To the reader: each result here is what a machine-learned model estimates the named functional would give, not a calculation or measurement. Some random noise has been added.

Going by ML-HSE06, the binding energy (neutral defects, energy cost of separating the pair) for the Br-Mg pair (Br_Ge–Mg_Ge) in diamond-cubic Ge (Fd-3m) should be 3.1 eV.
For reference, the ML-HSE06 Eb (neutral pair from neutral constituents, energy cost of separating the pair) for Zr on Si's site next to interstitial Al in diamond cubic Si (Fd-3m) is 1.6 eV.
Modelling the sodium-fluorine pair (Na(Si)–Fᵢ) in zinc-blende Si₀.₅Ge₀.₅ (an ordered alloy) with ML-HSE06, one finds that the pair binding energy (neutral defects, positive if bound) is 1.5 eV.
ML-HSE06 | an interstitial O atom added to the vacancy-centred Be2V cluster in diamond cubic Si (Fd-3m) (remark: all defects neutral) | binding energy of the added interstitial | about 2.2 eV
For a system consisting of the vacancy-centred B3BeV cluster in diamond cubic Si, the ML-HSE06 cluster binding energy (isolated neutral vacancy and dopants minus the neutral cluster) is about 3.3 eV.
Note that the ML-HSE06 total binding energy (fully separated minus clustered, neutral charge states throughout) for a vacant site bordered by one C and two In in substitutional positions in diamond cubic silicon is 4.2 eV.
